Rough figures, taken from calculations and perturbed at random

compound; symmetry; system; theory; remark; result
Al2O3; -; In_Al–V_Al complex with charge -3, θ-phase; approximate HSE06; -; long-range migration barrier (along [0 1 0]) 2.42 eV
germanium; -; interstitially diffusing In in the +1 charge state; approximate HSE06; -; migration energy (in all three dimensions) 1.81 eV
GaAs; F-43m; interstitial silicon diffusion, zinc-blende, charge 0; approximate r2SCAN; -; migration energy (in all three dimensions) 0.65 eV
ZrO2; -; Cl on O moving with a neighbouring V_O, q = +1, monoclinic; approximate r2SCAN; At the highest saddle the closed shell isn't the lowest electronic state; energy barrier for diffusion (excluding formation) (within the (1 0 0) plane) 2.31 eV
Cu2O; Pn-3m; interstitial H diffusion, cuprite, charge +1; approximate r2SCAN; -; long-range migration barrier (in all three dimensions) 0.53 eV
anatase TiO2; -; W substituting Ti and migrating via a Ti vacancy, q = -2; approximate HSE06; -; migration barrier (along [1 0 0]) 2.49 eV
WSe2; -; K interstitial in charge state +1, bulk 2H; approximate HSE06; r2SCAN's barrier changed by -0.31 eV from the smaller supercell to the larger, so it may not be converged in the cell's size; migration barrier (within the (0 0 1) plane) 1.26 eV
La2O3; P-3m1; interstitial Zr diffusion, hexagonal, charge +2, unpaired electrons: 2; approximate r2SCAN; -; migration enthalpy (within the (0 0 1) plane) 2.22 eV